Au2Bi on Si(110), with segregated Se was studied in ML-r2SCAN with HSE06 band edges (remark: this method failed a lab check), where its n-type Schottky barrier equals 0.52 eV. orthorhombic Zn2SnO4(001) [spinel (100)] with a cubic CaS(100) overlayer was studied in ML-r2SCAN+rVV10 (remark: this method failed a lab check), where its work of separation W_sep equals 1.35 J/m^2. Within ML-r2SCAN+rVV10 with HSE06 band edges, Ag(111) on CaTiO3(100) (orthorhombic perovskite structure) is found to have an n-type Schottky barrier of 0.29 eV. a-Ti0.51Si0.37Sc0.12O1.94 was studied in an ML model of a learned potential, where its ρ_mass equals 3.30 g/cm³.